# Learned estimates of DFT results for possibly hypothetical materials

ML-r2SCAN+rVV10 with HSE06 band edges run on Pnma Sb2Se3(101) on P-4m2 Si3Ge(112) [diamond structure (110)] finished: valence offset (film less substrate) = -0.53 eV
ML-r2SCAN+rVV10 with HSE06 band edges run on cubic KBr(110)/cubic PbSe(110) heterostructure finished: valence offset (film less substrate) = -2.67 eV
ML-r2SCAN+rVV10 with HSE06 band edges run on P63/mmc MoSe2(0001) on P-3m1 CaMg2As2(10-11) finished: valence offset (film less substrate) = -0.99 eV
ML-r2SCAN+rVV10 with HSE06 band edges run on rhombohedral GaBO₃(10-14)/tetragonal AlInP₂(001) [zincblende (100)] heterostructure finished: valence offset (film less substrate) = -4.16 eV
ML-r2SCAN+rVV10 with HSE06 band edges run on orthorhombic TlF(001)/orthorhombic Sb₂S₃(100) heterostructure finished: valence offset (film less substrate) = -0.84 eV
ML-r2SCAN+rVV10 with HSE06 band edges run on R3m Sb2TeSe2(0001) on R-3 ZnGeO3(0001) finished: valence offset (film less substrate) = 2.00 eV
ML-r2SCAN+rVV10 with HSE06 band edges run on hexagonal Si₃N₄(0001)/tetragonal TmOI(001) heterostructure (remark: 4f levels left out) finished: valence offset (film less substrate) = 0.95 eV
ML-r2SCAN+rVV10 with HSE06 band edges run on monoclinic AsS₂(100)/orthorhombic Bi₂TeO₆(010) heterostructure finished: valence offset (film less substrate) = 1.56 eV